Predictions of a model fitted to DFT for possibly hypothetical materials (not calculations).

Y7C2NI12 (P-1) was studied in ML-r2SCAN+rVV10, where its electron band mass equals 2.26 m_e.
Within ML-HSE06 with spin-orbit coupling where it matters, over all directions, NaCuZrSeS<sub>2</sub> (P-1, #2) is found to have an electron band mass of 0.85 m_e.
KLa(CN<sub>2</sub>)<sub>2</sub> (I422, #97) was studied in ML-r2SCAN meta-GGA, where its electron band mass equals 1.60 m_e.
KSmS<sub>2</sub> (R-3m, #166) was studied in ML-r2SCAN+rVV10, where its electron band mass equals 0.56 m_e.
Na<sub>5</sub>NdW<sub>4</sub>O<sub>16</sub> (I4<sub>1</sub>/a, #88) (carriers: electrons) was studied in ML-HSE06 with spin-orbit coupling where it matters, over all directions, where its electron band mass equals 4.1 m_e.
CaBeB2O5 (P21/c) was studied in ML-r2SCAN meta-GGA, where its electron band mass equals 0.67 m_e.
Lu<sub>6</sub>Mg<sub>3</sub>ZnHg<sub>2</sub>S<sub>15</sub> (Cmc2<sub>1</sub>, #36) was studied in ML-r2SCAN meta-GGA, where its electron band mass equals 0.46 m_e.
Within ML-r2SCAN+rVV10, C<sub>10</sub>H<sub>11</sub>N<sub>3</sub>O<sub>2</sub>S (Cc, #9) is found to have an electron band mass of 6.8 m_e.
Within ML-r2SCAN+rVV10, C<sub>6</sub>H<sub>6</sub>FN (Pca2<sub>1</sub>, #29) is found to have an electron band mass of 3.8 m_e.
BaCuO<sub>2</sub>Br (Cmcm, #63) was studied in ML-r2SCAN+U, where its electron band mass equals 2.07 m_e.
Within ML-r2SCAN meta-GGA, Be<sub>3</sub>B<sub>2</sub>O<sub>3</sub>N<sub>2</sub> (R3m, #160) is found to have an electron band mass of 0.64 m_e.
CsMnPuTe<sub>3</sub> (Cmcm, #63) was studied in ML-r2SCAN+rVV10, where its electron band mass equals 8.2 m_e.
LiNiCoF<sub>6</sub> (P4<sub>2</sub>nm, #102) was studied in ML-r2SCAN+U, where its electron band mass equals 30 m_e.
Within ML-r2SCAN, without spin-orbit coupling, over all directions, Al<sub>3</sub>SnBO<sub>7</sub> (P1, #1) is found to have an electron band mass of 1.10 m_e.
Ba<sub>2</sub>Ta<sub>3</sub>O<sub>9</sub> (P1, #1) was studied in ML-r2SCAN+U, where its electron band mass equals 0.92 m_e.
Within ML-r2SCAN+rVV10, Li<sub>2</sub>BaCaBi<sub>2</sub> (P-3m1, #164) is found to have an electron band mass of 0.43 m_e.
SrGa<sub>4</sub>Te<sub>7</sub> (I-4, #82) was studied in ML-r2SCAN+rVV10, where its electron band mass equals 0.42 m_e.
Within ML-r2SCAN+rVV10, LaY<sub>2</sub>AlIn<sub>2</sub>N<sub>6</sub> (Imm2, #44) is found to have an electron band mass of 0.34 m_e.
Cd<sub>7</sub>P<sub>10</sub> (Cmce, #64) was studied in ML-r2SCAN meta-GGA, where its electron band mass equals 0.40 m_e.
PuI<sub>2</sub>F (R3m, #160) was studied in ML-r2SCAN+rVV10, where its electron band mass equals 12.4 m_e.
ZnMnGe<sub>2</sub>O<sub>6</sub> (C2/c, #15) was studied in ML-r2SCAN+U, where its electron band mass equals 0.34 m_e.
Within ML-r2SCAN+rVV10, C<sub>7</sub>H<sub>10</sub>O<sub>5</sub> (Cc, #9) is found to have an electron band mass of 7.9 m_e.
Ba<sub>3</sub>Bi<sub>2</sub>O<sub>5</sub>Se (P4/mmm, #123) was studied in ML-r2SCAN meta-GGA, where its electron band mass equals 0.257 m_e.
MnP4O12 (P21/c) was studied in ML-r2SCAN+U, where its electron band mass equals 9.5 m_e.